Properties predicted by machine learning.

KCoTiS₃ (space group P2₁/m) by ML-HSE06+D3 -> predicted band gap 1.04 eV
Be₄SiC₃(101) surface (space group I4̄m2) by ML-DFT (r2SCAN) -> ionization potential 4.08 eV
a-Al₈₄B₁₁N₅ (density 2.330 g/cm³) by ML-DFT (r2SCAN) (remark: a learned potential made the glass) -> static dielectric constant 16.7
ordered Zn₀.₈Hg₀.₂S (space group P4̄3m) by ML-DFT (r2SCAN) (remark: without LO-TO splitting) -> highest zone-center phonon 325 cm-1